Output of a DFT surrogate for materials that may not exist:

ML-DFT-r2SCAN run on dysprosium niobium oxide DyNb3O9 (P2_1/m), (001) facet, from the bulk band edges (remark: 4f levels left out) finished: ionization potential (IP) = 7.26 eV
ML-DFT-PBEsol run on titanium ruthenium silicide Ti2Ru3Si (Cmmm) finished: bulk modulus B0 = 253 GPa